Estimated by a model fitted to DFT

compound, space group, system, method, result
4H-SiC, P63mc, "diffusion of the Cl(C)-Va(C) complex, q=+1", ML-predicted HSE06, migration barrier 4.14 eV
ferroelectric orthorhombic HfO2, -, magnesium substituting for hafnium next to a vanadium interstitial, surrogate HSE06, binding energy (positive if they attract) (between neutral defects) 6.81 eV